Properties predicted by machine learning for materials that may not exist (not simulated directly).

We ran ML-r²SCAN on Be4GeO3N2 in I-4m2 and found that its G is 160 GPa.
When Hf2PtGa2 in P4/mbm is calculated with ML-r²SCAN, the G is 89 GPa.